Estimates, from a fitted model

Columns: ML-estimated Vickers hardness H_V [GPa]; ML-estimated thermal conductivity [W/(cm K)]
B$_3$Pt$_7$: 6.3 0.447
Bi$_{2.92}$Pb$_{0.0194}$Sn$_{0.0006}$Te$_{1.01}$Se$_{1.73}$S$_{0.32}$: 0.94 0.00467
Im$\bar{3}$m Ta$_{0.97}$Ni$_{0.03}$: 2.19 0.380
Li10La3Ta3Fe2O20: 6.0 0.0199
Ta$_{0.75}$Nb$_{0.25}$Cd$_{0.95}$: 2.34 0.291
P-3m1 Rb2Si2Ni: 2.52 0.0265
Al3Fe: 6.2 0.069
Nd$_2$TiS$_5$: 3.50 0.0125
W$_{0.98}$Mo$_{0.02}$N$_{0.94}$: 19.6 0.355
Nb$_7$Ni$_6$: 10.2 0.143
Ti$_{0.32}$Al$_{0.68}$N: 24.7 0.259
CuInZn$_2$SiSe$_8$: 2.65 0.0120
Yb$_2$Te$_3$: 1.69 0.0116
ScCeN$_2$: 17.2 0.074
MgNdGe$_4$: 3.92 0.096
SmVHf: 2.44 0.0495